None of the values below was calculated or measured; each is a machine-learned estimate of what the named method would yield. Some random noise has been added.

Here the work of adhesion (energy per area to part the interface into relaxed surfaces, leaving the impurity where the energy is lower) for the Cu(001)/ζ-Fe2N-type V₂C(111) interface with B at a coverage of 2/3 ML (remark: not checked against measurements) is given by ML-estimated r²SCAN as 2.6 J m⁻².
In ML-estimated HSE, the binding energy E_b for neutral pair from neutral constituents (energy cost of separating the pair) associated with a Mn–S defect pair (Mn(i)–S(i)) in Si is about 0.97 eV.
We report the ML-estimated HSE binding energy (positive if they attract) (between neutral defects) for the ruthenium interstitial adjacent to a platinum substitutional in Si (silicon) as 1.6 eV.
Method: ML-estimated r²SCAN; property: minimum segregation energy (interface minus semiconductor interior, at the most favourable site); structure: N at an interstitial site in the interfacial region of PtGe₂/Ge(111) (remark: an idealized interface); value: -2.3 eV.
For BeAu (relaxed from COD 1510595) on Si(111) with an extra H atom between lattice sites at the interface (remark: an idealized interface), the segregation energy (dopant energy at the best interface site minus that inside the semiconductor) at the ML-estimated r²SCAN level of theory is about -0.2 eV.
Note that the ML-estimated r²SCAN segregation energy (best interface site versus semiconductor bulk, negative values favour pile-up) for an interface between ZrW₂ and Si(001) containing Au at an interstitial site (remark: an idealized interface) is about -2.9 eV.
The ML-estimated HSE number for the complex binding energy (> 0 is attractive) for neutral defects of the Zn-Al pair (Zn<sub>Ge</sub>–Al<sub>i</sub>) in diamond-cubic germanium (Fd-3m, cubic) is 2.0 eV.
Estimated segregation energy per atom (most stable interface position minus a position inside the semiconductor) for a single Al atom replacing Si at the boundary between Si(001) and a film of Pt (remark: an idealized interface) (ML-estimated r²SCAN): about -1.61 eV.
The ML-estimated r²SCAN result for the bulk-to-interface transfer energy (dopant energy at the best interface site minus that in the semiconductor) of one Pd atom in an interstitial position placed at the NbN-on-Si(001) interface (remark: an idealized interface) is about -1.2 eV.
For a system consisting of a complex of zinc substituting for germanium and palladium in an interstitial position in zinc-blende Si$_{0.5}$Ge$_{0.5}$ (atomically ordered alloy), the ML-estimated HSE binding energy (positive if they attract) (between neutral defects) is about 1.50 eV.
Method: ML-estimated r²SCAN; property: film-substrate work of separation (including relaxation, with the impurity remaining on the surface where it is more stable); structure: a film of Pb(001) on MnP-type NiSi(011) with 1.31 ML of Mn at the interface (remark: not checked against measurements); value: about 1.69 J m⁻².
ML-estimated r²SCAN puts the interface segregation energy (lowest-energy interface site minus semiconductor bulk site) for an extra vanadium atom between lattice sites where HfB₂ meets Si(001) (remark: an idealized interface) at -1.7 eV.
For the Re_{Ge}–Nbᵢ pair in diamond-cubic germanium (Fd3̄m), we find the ML-estimated HSE binding energy (positive if they attract) (between neutral defects) to be 2.2 eV.
